Estimated by a model fitted to DFT

Formula; Symmetry; Case; Functional; Result
diamond cubic silicon; Fd-3m; pair made of iron at an interstitial site and a substitutional antimony atom (Fe_i–Sb_Si); estimated HSE06 hybrid DFT; binding energy Eb (Fermi energy at the valence band edge, positive if bound) -0.4 eV
4H-SiC; P63mc; Cl on C's site next to Ti on Si's site; estimated HSE06 hybrid DFT; binding energy Eb (Fermi energy at mid-gap, positive if bound) 1.2 eV
wurtzite zinc oxide; -; pair made of fluorine at an interstitial site and a chlorine-for-oxygen substitution (F_i–Cl_O); surrogate HSE06 hybrid DFT; binding energy Eb ((Cl_O–F_i)⁺¹ from Cl_O⁺¹ + F_i⁰, positive if bound) 0.23 eV
orthorhombic HfO2 (hafnia); Pca21; pair made of a tungsten-for-hafnium substitution and a tungsten-for-hafnium substitution (W_Hf–W_Hf); ML-predicted HSE06 hybrid DFT; binding energy Eb ((W_Hf–W_Hf)⁻⁸ from W_Hf⁻⁴ + W_Hf⁻⁴, positive if bound) -0.95 eV
alpha-germanium; -; pair made of a substitutional tellurium atom and a substitutional phosphorus atom (Te_Ge–P_Ge); ML-predicted HSE06 hybrid DFT; binding energy Eb ((P_Ge–Te_Ge)⁺² from P_Ge⁺¹ + Te_Ge⁺² + e⁻, positive if bound) -0.26 eV
BN; F-43m; Lu on B's site next to interstitial Fe; ML-HSE06 hybrid DFT; binding energy Eb (neutral pair from neutral constituents, positive if bound) 0.71 eV
monoclinic ZrO2; P21/c; B on Zr's site next to a vacancy of O; estimated HSE06 hybrid DFT; binding energy Eb (Fermi level at the host's own trapped hole's level, positive if bound) 0.58 eV
quartz (silica); P3221; pair made of a silicon vacancy and a nitrogen-for-oxygen substitution (V_Si–N_O); ML-estimated HSE06 hybrid DFT; binding energy Eb (Fermi energy at mid-gap, positive if bound) 3.27 eV